Estimated by a model fitted to DFT

P6/mmm YCu5(0001) grown on P4/mmm TiAl(101) | estimated r²SCAN+rVV10 | ideal work of separation (W_sep) 3.79 J/m2
Cmcm SrSn(010) grown on P63/mmc Tb(10-11) | estimated r²SCAN+rVV10 | ideal work of separation (W_sep) 1.17 J/m2
Fd-3m ZnGa2O4(100) on Pm-3m RbMnF3(100) | estimated r²SCAN+rVV10 | ideal work of separation (W_sep) 1.48 J/m2
I4/mcm Fe2B(211) grown on P-3m1 TiTe2(0001) | estimated r²SCAN+rVV10 | ideal work of separation (W_sep) 1.02 J/m2
Fd-3m YNi2(100) grown on Fd-3m LuRh2(110) | estimated r²SCAN+rVV10 | ideal work of separation (W_sep) 3.56 J/m2
Pm-3n Nb3Au(100) grown on P63/mmc C(0001) | estimated r²SCAN+rVV10 | ideal work of separation (W_sep) 0.99 J/m2
Im-3m Mo(110) on Pnnm PtO2(010) | estimated r²SCAN+rVV10 (remark: this method failed a lab check: work of separation) | ideal work of separation (W_sep) 4.9 J/m2
MnP-type PdSi(011)/Au(001) interface | estimated r²SCAN+rVV10 (remark: this method has passed no lab check, and failed one on pairs that react) | separation work 2.53 J/m2
Pnma ZrGe(001) on Fm-3m VN(100) | estimated r²SCAN+rVV10 | ideal work of separation (W_sep) 1.69 J/m2
Fm-3m Cs2TeCl6(110) grown on Pca21 HfO2(110) | estimated r²SCAN+rVV10 | ideal work of separation (W_sep) 0.44 J/m2
Im-3m Na(100) grown on R-3m B13C2(01-15) | estimated r²SCAN+rVV10 | ideal work of separation (W_sep) 1.96 J/m2
Mg(0001) on NbSi2(0001) (C40 structure) | estimated r²SCAN+rVV10 (remark: this method has passed no lab check, and failed one on pairs that react) | separation work 2.07 J/m2